Learned estimates of DFT results for materials that may not exist (not calculations).

[ML-r2SCAN+rVV10] Sr3Pt2Sb4 (C2/m): shear modulus = 25 GPa
[ML-r2SCAN] BaFr4P (P4/nmm), (102) surface plane: work function = 1.9 eV
[ML-r2SCAN with HSE06 band edges] ZnSrO2 (Pnma), substitutional indium impurity at the zinc site (remark: further charges may be stable): transition level above valence band (+1/0) = 3.6 eV
[ML-r2SCAN] NiAs-type RhTe: energy of formation = -0.3 eV/atom
[ML-r2SCAN+rVV10] Pm-3m NiAl(110) on F-43m InP(110) (remark: this method failed a lab check): work of separation = 1.5 J/m²
[ML-r2SCAN] Pd2GaRbF8 (Pba2) (remark: without LO-TO splitting): top optical phonon = 596 cm-1
[ML-r2SCAN on a learned potential's paths] Sc4Mn2O (Fd-3m), O migration by the vacancy mechanism, path: the easiest: migration barrier = 2.7 eV
[ML-HSE06] CaSiB2O6 (R-3), substitutional magnesium impurity at the boron site (remark: further charges may be stable): transition level above valence band (0/-1) = 1.5 eV
[ML-r2SCAN] InBa2F7 (P2_1/c), (001) surface plane: surface energy = 0.5 J/m2
[ML-r2SCAN] Re4Fe3Ga (R-3m), (01-111) surface plane: work function = 4.6 eV
[ML-r2SCAN+rVV10] (Ta2O5)0.52(TiO2)0.252(SiO2)0.173(Ga2O3)0.055 glass (remark: a learned potential made the glass): formation energy = -3.0 eV/atom
[ML-r2SCAN] Mg3Rh4 (Pnma), neutral rhodium vacancy, Rh-rich: defect formation energy = 1.0 eV
[ML-r2SCAN] Ti25Nb8Si15 (I422): predicted band gap = 0.0 eV
[ML-r2SCAN] film of La3Mn on a-HfSiO4 (remark: a learned potential made the glass; this method failed a lab check): effective work function = 3.7 eV
[ML-r2SCAN with hybrid band edges] amorphous Lu0.9Sn0.1O0.94N0.4 on 4H-SiC (remark: a learned potential made the glass; this method failed a lab check): electron barrier = -0.6 eV
[ML-r2SCAN] Mg5Zn2 (Ibam), (021) surface: surface energy = 0.8 J/m2